# A fitted model's guesses (not simulated directly)

## cubic Li4Zn3(AsO4)3Cl (P-43n)
ML-r2SCAN meta-GGA results
electron effective mass: 0.5 m_e

## a-SiO2/(Mo,Rb)O_x/a-HfO2 (Mo:Rb = 75:25 in the interlayer)
ML-r2SCAN meta-GGA results
remark: a learned potential made the glass; this method failed a lab check; the HfO2 is largely crystalline
threshold voltage shift: -0.93 V

## a-HfSiO4 with a ZrTi overlayer
ML-r2SCAN meta-GGA results
remark: a learned potential made the glass
unrelaxed work of adhesion: 3.2 J/m2

## a-Ti0.8B0.2O1.9/GaN
ML-r2SCAN with hybrid band edges results
remark: a learned potential made the glass; this method failed a lab check
conduction band discontinuity (insulator minus the semiconductor): 0.8 eV

## orthorhombic Y2Te5 (Cmcm), (010) surface
ML-r2SCAN+rVV10 results
vacuum work function: 5.0 eV

## Rh solute in Cu at 550 K
ML-r2SCAN meta-GGA results
segregation free energy at grain boundaries (ΔF_seg): -0.1 eV

## orthorhombic Pr3LuNbP15O46 (Pccn)
ML-r2SCAN, quasi-harmonic to first order results
direction-averaged linear expansion coefficient α_L(300 K) computed with the r2SCAN functional: 7 ppm/K

## In0.375Al0.625As0.6875Sb0.3125/InP0.75Sb0.25 on InP(001)
ML-HSE06 with spin–orbit coupling results
remark: this method failed a lab check
valence band offset ΔE_v (positive if lower in the second layer): -0.1 eV

## tetragonal AuI (001)/hexagonal CdS (0001)B
ML-r2SCAN+rVV10 with HSE06 band edges results
valence band offset ΔE_v (positive if lower in the substrate): 0.5 eV

## a-Al2O3 with a largely disordered CrHf overlayer
ML-r2SCAN meta-GGA results
remark: a learned potential made the glass
unrelaxed work of adhesion: 4.2 J/m2

## non-crystalline Si-Zr-Al-In-O (cation ratio Si:Zr:Al:In = 64:16:11:9)
ML-r2SCAN with HSE06's shift results
remark: a learned potential made the glass; this method failed a lab check
predicted Tauc-plot optical bandgap: 5.7 eV

## antifluorite disodium telluride, (111) surface, from the bulk band edges
ML-HSE06 hybrid DFT results
ionization energy: 4.5 eV